Surrogate-model predictions

crystal; symmetry; case; method; remark; result
m-HfO2; -; Si on Hf's site next to interstitial Li; ML-HSE06; -; stabilization energy of the pair in Si_Hf(-1) + Li_i(+1) → Si_Hf–Li_i(0) 1.08 eV
α-quartz SiO2; -; Be at a Si site next to C replacing a Si atom; ML-estimated HSE06; -; neutral binding energy 1.17 eV
α-Al2O3; R-3c; first-neighbour pair formed by F occupying one O site and a single Cu interstitial; ML-HSE06; -; charge-conserving binding energy for F_O(+1) + Cu_i(+2) → F_O–Cu_i(+3) -0.74 eV
Ga2O3; -; interstitial H atoms [-1], β-phase; estimated r2SCAN; -; energy barrier for diffusion (excluding formation) 0.9 eV
silicon; -; Na_Si + V_Si complex with charge +1; estimated HSE06; -; migration barrier 2.39 eV
bixbyite In2O3; -; nearest-neighbor pair of tin replacing an indium atom and cadmium in place of one indium atom; ML-estimated HSE06; -; binding energy of the neutral pair 2.35 eV
C; -; 0 state of Ag_C + V_C complex, diamond-cubic; ML-predicted r2SCAN; -; migration barrier 8.63 eV
wurtzite GaN; P63mc; S at a site normally held by N in the first coordination shell of a vacancy on the Ga sublattice; ML-predicted HSE06; shallow levels aren't counted; +1/0 transition level relative to the CBM (downward) 2.19 eV
bulk hexagonal BN; -; Ca in place of one B atom next to a N vacancy; estimated HSE06; shallow levels aren't counted; 0/-1 transition level relative to the CBM (downward) 1.23 eV
monoclinic ZrO2; -; substitutional F on the O sublattice beside C at a Zr site; ML-predicted HSE06; -; charge-neutral pair binding energy 1.57 eV
Ge; Fd-3m; vacancy-assisted Si on Ge sites (with V_Ge) [0], diamond-cubic; estimated HSE06; -; activation energy for migration 1.19 eV
La2O3; P-3m1; Ag on interstitial sites carrying total charge +2, hexagonal; surrogate r2SCAN; -; diffusion barrier 1.17 eV
4H-SiC; P63mc; single C interstitial paired with Zn on the C sublattice at nearest-neighbour distance; ML-estimated HSE06; shallow levels aren't counted; thermodynamic charge transition level (+3/+2) from the valence band 0.19 eV
bulk 2H-MoS2; -; Re occupying one Mo site directly beside substitutional Be on the Mo site; ML-HSE06; -; reaction energy gain for Be_Mo(-2) + Re_Mo(0) → Be_Mo–Re_Mo(-2) 0.98 eV
HfZrO4; Pc; complex of a Mg_Hf substitution and phosphorus at a zirconium site, an ordered alloy; ML-estimated HSE06; shallow levels aren't counted; thermodynamic -1/-3 level above the valence band 4.62 eV
rutile GeO2; P42/mnm; substitutional beryllium on the germanium sublattice next to zirconium at a germanium site; ML-predicted HSE06; -; charge-neutral pair binding energy 0.45 eV